Compound  Space group  Functional  Result
monoclinic Sc4Te2WSeSO4  No. 14  ML-r2SCAN and r2SCAN+rVV10  electronic part of the relative permittivity (εel) 9
triclinic Al4OF11  No. 1  ML-r2SCAN+U and HSE06  electronic part of the relative permittivity (εel) 2.0
orthorhombic Li5ScS4  No. 59  ML-r2SCANh  electronic part of the relative permittivity (εel) 3.7
Sr2NiBi4TeO12  Fm-3m  ML-r2SCAN meta-GGA  high-frequency dielectric constant ε∞ (r2SCAN) 5.5
monoclinic Mn3Nb2Zn2HgO14  No. 12  ML-r2SCAN+U and HSE06  electronic part of the relative permittivity (εel) 5.6
rhombohedral NdWN3  No. 161  ML-r2SCAN meta-GGA  electronic part of the relative permittivity (εel) 11
Li11Nb4O16  Cm  ML-HSE06 hybrid DFT  electronic part of the relative permittivity (εel) 3.8
tetragonal Al2GeSe  No. 122  ML-r2SCAN meta-GGA  electronic part of the relative permittivity (εel) 9
Sr2LaY3S8  P-1  ML-HSE06 hybrid DFT  electronic part of the relative permittivity (εel) 5.0
tetragonal Ba2ZrO4  No. 139  ML-HSE06, on the structure from r2SCAN+rVV10  electronic contribution to the relative permittivity at the HSE06 level 3.9
orthorhombic K2P2TeO8  No. 36  ML-r2SCAN meta-GGA  electronic part of the relative permittivity (εel) 2.8
monoclinic KNaTi2Zn2H2O8  No. 14  ML-r2SCAN meta-GGA  electronic part of the relative permittivity (εel) 3.0
triclinic lithium zinc orthogermanate  No. 2  ML-r2SCAN meta-GGA  electronic part of the relative permittivity (εel) 3.1
monoclinic BaLaCoRuO6  No. 4  ML-HSE06 hybrid DFT  electronic part of the relative permittivity (εel) 5.6
monoclinic Ag2HfSiO5  No. 14  ML-r2SCAN meta-GGA  high-frequency dielectric constant ε∞ (r2SCAN) 4.2
trigonal Ba3SiGe2O9  No. 147  ML-HSE06 hybrid DFT  electronic part of the relative permittivity (εel) 3.1
trigonal TlEr2Cu3S5  No. 144  ML-r2SCAN meta-GGA  electronic part of the relative permittivity (εel) 8
monoclinic CsKCaTa2O7  No. 12  ML-r2SCAN meta-GGA  electronic part of the relative permittivity (εel) 3.5
triclinic SrBiO2Cl  No. 1  ML-r2SCAN meta-GGA  high-frequency dielectric constant ε∞ (r2SCAN) 3.7
cubic Ge4NbN7  No. 216  ML-HSE06 hybrid DFT  electronic part of the relative permittivity (εel) 5.8
hexagonal Ca6Ga2Sb2Se5  No. 194  ML-r2SCAN meta-GGA  high-frequency dielectric constant ε∞ (r2SCAN) 7.8
orthorhombic SrZn2O3  No. 71  ML-HSE06 hybrid DFT  electronic part of the relative permittivity (εel) 3.9
tetragonal La5CuS8  No. 82  ML-HSE06 hybrid DFT  electronic part of the relative permittivity (εel) 7.1
CsRb2Cl3O12  P6222  ML-r2SCAN meta-GGA  high-frequency dielectric constant ε∞ (r2SCAN) 2.2